Estimates for ideal, clean interfaces

Formula	Theory	Remark	W_sep [J m-2]
P63/mmc TiSe(10-10) on Fd-3m LaRh2(100)	ML-r²SCAN+rVV10	-	2.2
CaCl2 (100) with an Y2S3 (10-1) overlayer	ML-r²SCAN+rVV10	-	0.65
Pt (111) on TiO2 (101) (rutile structure)	ML-r²SCAN+rVV10	this method failed a lab check: a work of adhesion's change between two substrates	1.09
Cmcm Pd3Te2(110) on I4/mmm Bi2O2Te(101)	ML-r²SCAN+rVV10	this method failed a lab check: work of separation	0.92
ThP (100) with a Mo2N (001) overlayer	ML-r²SCAN+rVV10	-	2.71
Cmce Ga(111) on P63/mmc Cd(0001)	ML-r²SCAN+rVV10	-	1.12
P63/mmc MoSe2(0001) on P63/mmc TlInS2(0001)	ML-r²SCAN+rVV10	-	0.25
RuP2 (010) with a Cu3Al (100) overlayer	ML-r²SCAN+rVV10	this method failed a lab check: work of separation	2.47
NbPd3 (001) with a fcc Co (100) overlayer	ML-r²SCAN+rVV10	-	4.92
P-4m2 AlInAs2(100) [zincblende (110)] on I-42m Cu2CdGeTe4(001)	ML-r²SCAN+rVV10	-	0.51
Fm-3m Co2FeAl(111) on Pnnm Zr2Se(100)	ML-r²SCAN+rVV10	-	3.01
InGaSb2 (001) [zincblende (100)] with a BaO2 (001) overlayer	ML-r²SCAN+rVV10	-	0.55
Nb2AlC (0001) with a Mn3Ga (001) overlayer	ML-r²SCAN+rVV10	-	4.32
Ru (0001) with a Mg (10-11) overlayer	ML-r²SCAN+rVV10	-	2.98
CdP2 (100) with a LaRu2 (110) overlayer	ML-r²SCAN+rVV10	this method failed a lab check: work of separation	1.96
B4C (010) with a ZrGe (010) overlayer	ML-r²SCAN+rVV10	this method failed a lab check: work of separation	3.26
MoP (10-11) with a PdTe (10-10) overlayer	ML-r²SCAN+rVV10	-	1.98
Pm-3m ThRh3(111) on Fddd Ag2SO4(001)	ML-r²SCAN+rVV10	this method failed a lab check: work of separation	2.17
Sb (0001) on O-terminated PdCoO2 (0001) (delafossite structure)	ML-r²SCAN+rVV10	this method has passed no lab check, and failed one on pairs that react	1.47
I-43d Cu15Si4(100) on Fm-3m LaTe(100)	ML-r²SCAN+rVV10	-	1.72
YPtSb (110) with a HfSe3 (10-1) overlayer	ML-r²SCAN+rVV10	-	1.16
Ba2PbO4 (001) with an AuSn4 (010) overlayer	ML-r²SCAN+rVV10	this method failed a lab check: work of separation	0.83
Ba3TiS5 (001) with a cubic CdSe (100) overlayer	ML-r²SCAN+rVV10	-	1.09
Th (100) with a FeRh (111) overlayer	ML-r²SCAN+rVV10	-	3.59